Machine-learning estimates, not calculations

1. Hf5Ge3(10-10) covered by Al(110): ML-r2SCAN+rVV10 ideal work of separation (W_sep) 3.33 J m-2
2. PtS(110) covered by AgCu2PS4(110): ML-r2SCAN+rVV10 ideal work of separation (W_sep) 0.78 J m-2
3. P42/mnm IrO2(100) on P6/mmm FeSn(10-10): ML-r2SCAN+rVV10 ideal work of separation (W_sep) 3.12 J m-2
4. TbZn(110) covered by TaNi3(100): ML-r2SCAN+rVV10 ideal work of separation (W_sep) 3.43 J m-2
5. W2C(101) covered by ZrSi2(010): ML-r2SCAN+rVV10 ideal work of separation (W_sep) 4.68 J m-2
6. Sr3SnO(110) covered by Mo3Ga(110): ML-r2SCAN+rVV10 ideal work of separation (W_sep) 2.09 J m-2
7. CdSnAs2(100) covered by V(100): ML-r2SCAN+rVV10 (remark: this method failed a lab check: work of separation) ideal work of separation (W_sep) 2.7 J m-2
8. Sr2NI(10-14) covered by SnF3(110): ML-r2SCAN+rVV10 ideal work of separation (W_sep) 0.78 J m-2
9. Pd7Se2(001) covered by TaN(10-11) [P-62m]: ML-r2SCAN+rVV10 ideal work of separation (W_sep) 2.78 J m-2
10. BaMg2P2(0001) covered by SnSb2Te4(0001): ML-r2SCAN+rVV10 ideal work of separation (W_sep) 0.56 J m-2
11. Ta-terminated Ta2B(001) (CuAl2 structure)–Ba(110) interface: ML-r2SCAN+rVV10 (remark: this method has passed no lab check, and failed one on pairs that react) separation work 1.91 J m-2
12. NbSi2(10-10) covered by FeCo(110): ML-r2SCAN+rVV10 ideal work of separation (W_sep) 4.08 J m-2
13. P6/mmm TaB2(10-11) on R-3m Bi2Te2Se(0001): ML-r2SCAN+rVV10 (remark: this method failed a lab check: work of separation) ideal work of separation (W_sep) 0.6 J m-2
14. YIr2(111) covered by YbIn(110): ML-r2SCAN+rVV10 ideal work of separation (W_sep) 2.9 J m-2
15. FeNi3(111) covered by ThRh3(111): ML-r2SCAN+rVV10 ideal work of separation (W_sep) 3.77 J m-2
16. hexagonal GaN(11-20) covered by PbSb2O6(10-12): ML-r2SCAN+rVV10 ideal work of separation (W_sep) 1.62 J m-2